# A fitted model's guesses for real and hypothetical materials

Aluminum-site magnesium (Mg(Al)) in AgZn2AlS4 [I-42m] (optimal growth conditions for forming the defect) was studied in ML-r2SCAN with HSE06 band edges (remark: further charges may be stable), where its ΔH_f (E_F = E_VBM + E_g/2) equals 0.22 eV.
Within ML-r2SCAN, Rb2MgGeS4 [P21/m] is found to have a r2SCAN electronic dielectric constant of 3.62.
NiTiGe2O7 [P-1] was studied in ML-r2SCAN+U, where its bulk modulus K equals 198 GPa.
Within ML-r2SCAN+rVV10, the (001) surface of Ni2SnPtO2 [I41/amd] is found to have a surface energy per unit area of 0.80 J m⁻².
Within ML-r2SCAN, Lu3Zr3Ni10HF3 [P63/mmc] is found to have a bulk modulus K of 146 GPa.
monolayer ZrS3 on Ru(10-10) was studied in ML-r2SCAN+rVV10, where its rigid work of separation equals 4.43 J m⁻².
the R-3m RbTbS2(10-14)/Pa-3 MgSe2(110) heterointerface, coincidence cell 2 was studied in ML-r2SCAN+rVV10 with HSE06 band edges (remark: 4f levels left out), where its valence band step from MgSe2 to RbTbS2 equals -0.30 eV.
PbTiO3/Sr0.5Pb0.5HfO3 on LaAlO3(001) was studied in an ML model of a dielectric-dependent hybrid+SOC (remark: this method failed a lab check), where its valence band step from Sr0.5Pb0.5HfO3 to PbTiO3 equals 0.24 eV.
Within ML-PBEsol, VGaB3 (1 3 1) [Cmcm] is found to have a surface energy per unit area of 1.66 J m⁻².
Within ML-r2SCAN on a learned potential's paths, chromium vacancy migration in BaRh2Cr2 [I4/mmm] (path: the easiest) is found to have a migration energy of 1.40 eV.
Within ML-HSE06+SOC, the junction between InxGa1−xAs (x = 0.625) and InxAl1−xAs (x = 0.375) grown on In0.9375Al0.0625As(001) (remark: this method failed a lab check) is found to have a conduction band step from In0.625Ga0.375As to In0.375Al0.625As of 0.76 eV.
Within ML-r2SCAN and r2SCAN+rVV10, BaMg2Sb2 [P-3m1] is found to have a low-frequency dielectric constant of 14.0.